Predictions of a model fitted to DFT for known or invented materials (not first-principles results)

Pd(PH3)4(PO2)2 in C2/m / ML-r2SCAN+U+rVV10 shifted to the HSE06 gap / birefringence at 589 nm: 0.192
monoclinic Rb8Ni3Te8 in C2/m / ML-r2SCAN+U shifted to the HSE06 gap / birefringence at 589 nm: 0.78
K3Ce2InTe6 in C2/m / ML-r2SCAN shifted to the HSE06 gap / birefringence at 589 nm: 0.45
AsCl2F5 in P-1 / ML-r2SCAN+rVV10 shifted to the HSE06 gap / birefringence at 589 nm: 0.33
trigonal CsAgSiF6 in P312 / ML-r2SCAN shifted to the HSE06 gap / birefringence at 589 nm: 0.0051
NaAlTlInSe4 in P-1 / ML-r2SCAN+rVV10 shifted to the HSE06 gap / birefringence at 589 nm: 0.200
monoclinic GaZnH3 in C2/c / ML-r2SCAN shifted to the HSE06 gap / birefringence at 589 nm: 0.30
orthorhombic IrBiS in Pbca / ML-r2SCAN shifted to the HSE06 gap / birefringence at 589 nm: 0.44
SbH4PO4F6 in C2/c / ML-r2SCAN+rVV10 shifted to the HSE06 gap / birefringence at 589 nm: 0.031
Dy3NiInS7 in P63 / ML-r2SCAN shifted to the HSE06 gap / birefringence at 589 nm: 0.064
TlBa2VO6 in I4/m / ML-r2SCAN shifted to the HSE06 gap / birefringence at 589 nm: 0.0240
monoclinic C7H4AgBrO5 in P21/c / ML-r2SCAN+rVV10 shifted to the HSE06 gap / birefringence at 589 nm: 0.35